Q: What does ML-r²SCAN give for Li2Au4AlGe3 [P-4m2, No. 115]?
A: The reflectivity at the dip wavelength is 47.6 %.

Q: What does ML-r²SCAN give for Y4PtAl [I4mm, No. 107]?
A: The reflectivity at the dip wavelength is 45.8 %.

Q: What does ML-r²SCAN give for HfPd5Zn2 [I4/mmm, No. 139]?
A: The reflectivity at the dip wavelength is 50.4 %.

Q: What does ML-r²SCAN+rVV10 give for Sb3TeS6 [Cmcm, No. 63]?
A: The reflectivity at the dip wavelength is 37.8 %.